Estimated by a model fitted to DFT

We ran ML-r²SCAN+rVV10 on P4/nmm CaHI(001) on Fm-3m KH(100) and found that its work of separation is 0.18 J m-2. We ran ML-r²SCAN+rVV10 on hexagonal Ru7B3 (11-20) grown on cubic Li2AgSb (110) (remark: this method failed a lab check: work of separation) and found that its work of separation is 2.68 J m-2. We ran ML-r²SCAN+rVV10 on face-centered cubic Al (111) grown on cubic Pd16S7 (110) and found that its work of separation is 3.31 J m-2. We ran ML-r²SCAN+rVV10 on face-centered cubic Pt (100) grown on B1 NdTe (100) and found that its work of separation is 3.16 J m-2. We ran ML-r²SCAN+rVV10 on the orthorhombic perovskite-type LaScO3 (010)–Co (0001) interface (remark: this method failed a lab check: a work of adhesion's change between two substrates) and found that its work of separation is 1.29 J m-2. We ran ML-r²SCAN+rVV10 on hexagonal Sr3GaN3 (0001) grown on cubic C (111) and found that its work of separation is 2.66 J m-2. When I4/mmm TiAl3(101) on Fm-3m ZrC(100) is calculated with ML-r²SCAN+rVV10, the work of separation is 2.4 J m-2. We ran ML-r²SCAN+rVV10 on the ilmenite-type MgTiO3 (0001)–Pb (001) interface (remark: this method failed a lab check: a work of adhesion's change between two substrates) and found that its work of separation is 0.5 J m-2. We ran ML-r²SCAN+rVV10 on hexagonal Ru7B3 (0001) grown on rhombohedral Sb2Te2Se (0001) (remark: this method failed a lab check: work of separation) and found that its work of separation is 2.26 J m-2. We ran ML-r²SCAN+rVV10 on face-centered cubic Rh (111) grown on trigonal SrMg2Sb2 (0001) (remark: this method failed a lab check: work of separation) and found that its work of separation is 2.29 J m-2. We ran ML-r²SCAN+rVV10 on tetragonal TaAs (103) grown on face-centered cubic Al (110) and found that its work of separation is 1.64 J m-2. When Pnma PdGe(101) on P63/mmc ZrNi3(10-10) is calculated with ML-r²SCAN+rVV10, the work of separation is 3.36 J m-2. When orthorhombic BaMgF4 (010) grown on orthorhombic Sr2Ta2O7 (010) is calculated with ML-r²SCAN+rVV10, the work of separation is 1.1 J m-2. When Co2Si-type Ni2Ge (001) grown on tetragonal SrWO4 (001) is calculated with ML-r²SCAN+rVV10 (remark: this method failed a lab check: work of separation), the work of separation is 1.01 J m-2. We ran ML-r²SCAN+rVV10 on the rock salt-type KCl (001)–TiAl (101) interface (remark: this method failed a lab check: a work of adhesion's change between two substrates) and found that its work of separation is 0.4 J m-2. When the monazite-type LaPO4 (001)–Cu (111) interface is calculated with ML-r²SCAN+rVV10 (remark: this method failed a lab check: a work of adhesion's change between two substrates), the work of separation is 0.71 J m-2.